Estimated by a model fitted to DFT

ML-predicted r2SCAN+rVV10 run on cubic HfW2(111) on a marcasite-type NiSb2(101) substrate finished: work of separation W_sep = 3.18 J m-2
ML-predicted r2SCAN+rVV10 run on Fm-3m Rh(100) on Pm-3m SrZrO3(110) (remark: this method failed a lab check: work of separation) finished: work of separation W_sep = 1.78 J m-2
ML-predicted r2SCAN+rVV10 run on tetragonal CuAl2(110) on a tetragonal FePd(101) substrate finished: work of separation W_sep = 3.39 J m-2
ML-predicted r2SCAN+rVV10 run on P4/mmm TiAlN2(110) [rock salt (100)] on Fm-3m ThGe(100) finished: work of separation W_sep = 1.75 J m-2
ML-predicted r2SCAN+rVV10 run on I41/amd Sn(100) on Pm-3m YbIn(100) finished: work of separation W_sep = 1.79 J m-2
ML-predicted r2SCAN+rVV10 run on tetragonal Nb5Ge3(110) on a β-Ta2N(10-10) substrate finished: work of separation W_sep = 4.4 J m-2
ML-predicted r2SCAN+rVV10 run on fcc Th(110) on a hexagonal Cr2AlC(0001) substrate finished: work of separation W_sep = 3.12 J m-2
ML-predicted r2SCAN+rVV10 run on hexagonal LaCu2(10-11) on a hexagonal Ti(10-11) substrate finished: work of separation W_sep = 2.88 J m-2
ML-predicted r2SCAN+rVV10 run on rock-salt LaBi(100) on a trigonal La2O3(0001) substrate (remark: this method failed a lab check: work of separation) finished: work of separation W_sep = 0.96 J m-2
ML-predicted r2SCAN+rVV10 run on Pm-3m YbHg(100) on Pnma PdSi(011) finished: work of separation W_sep = 2.8 J m-2
ML-predicted r2SCAN+rVV10 run on cubic CdS(100) on an orthorhombic SrZrO3(010) substrate finished: work of separation W_sep = 1.1 J m-2
ML-predicted r2SCAN+rVV10 run on tetragonal AuI(001) on an orthorhombic ThSe2(100) substrate finished: work of separation W_sep = 0.18 J m-2